orthorhombic La₃V₂Fe₃O₁₄ (Cmcm) | ML-r²SCAN+U | shear modulus: 57 GPa